Estimates, from a fitted model

Columns: ML-estimated bandgap [eV]; ML-estimated total thermal conductivity [W/(m K)]; ML-estimated bulk modulus [GPa]
Lu0.46Sb1.54Se2.29Te0.71, 0.62 0.73 42.6
Hg3Cd9Te12Se3Bi2, 0.81 0.404 32.6
Nd4Te(SeO)4, 1.56 1.58 72
Al0.12Ga0.38In0.5P0.75As0.25, 1.84 5.5 75
EuAs4S7, 1.54 1.10 27.5
HgCl0.9Br0.1, 3.22 0.422 19.4
Li4.02Ga0.98TeO6, 4.73 2.56 95
Ti0.97Fe0.03O2 (P42/mnm), 3.00 6.4 220